Predictions of a model fitted to DFT for possibly hypothetical materials (not calculations):

[ML-hybrid DFT (HSE06)] monoclinic Fe4Sr6NaN8 (P2_1, #4): estimated VBM–CBM gap = 1.6 eV
[ML-r2SCAN+rVV10] orthorhombic Ti6As4P2Se3 (Pmma, #51): formation energy from the elements = -1.1 eV atom⁻¹
[ML-r2SCAN+rVV10 with HSE06 band edges] MgO2H2(0001) covered by Zr(0001) (remark: this method failed a lab check): Φ_Bn = 2.0 eV
[ML-r2SCAN+rVV10] stack of two ZrMnTe6 monolayers (remark: this method failed a lab check): reversible work of separation per unit interface area = 0.37 J/m^2
[ML-DFT (r2SCAN)] amorphous S38Si8Ta17Te37 (remark: a learned potential made the glass): static relative permittivity ε_r = 16
[ML-DFT (LDA)] NdSc3Al12Co16 (I4/mmm), (001) surface: work function Φ = 3.1 eV
[ML-DFT (r2SCAN)] monoclinic Al2Ge (P2_1/m, #11): formation energy from the elements = 0.1 eV atom⁻¹
[ML-r2SCAN+rVV10] CoGa3(001)/Sn2Ir(101) (I4/mcm) interface (remark: this method failed a lab check): work of separation (WoS) = 2.2 J/m^2
[ML-DFT (r2SCAN)] tetragonal In4Mg4Ba5 (I4/m, #87): plasma energy = 2.2 eV
[ML-DFT (r2SCAN)] trigonal CdAl2Mg9Dy5Ba (P-3m1, #164) (remark: 4f levels left out): estimated VBM–CBM gap = 0.0 eV
[ML-r2SCAN+rVV10 with HSE06 band edges] P-6m2 GaSe(0001) on Fm-3m CaF2(111): hole barrier from GaSe into CaF2 = 4.2 eV
[ML-DFT (r2SCAN)] amorphous Si0.75Hf0.19Al0.06O1.97 (remark: a learned potential made the glass): static relative permittivity ε_r = 5.5